Estimates for ideal, clean interfaces

{"compound": "P63mc Ru7B3(10-10) on Pnnm Pd2B(010)", "method": "surrogate r²SCAN+rVV10", "W_sep [J m-2]": 4.08}
{"compound": "film of CrO₂(110) on YH₂(111)", "method": "surrogate r²SCAN+rVV10", "W_sep [J m-2]": 3.37}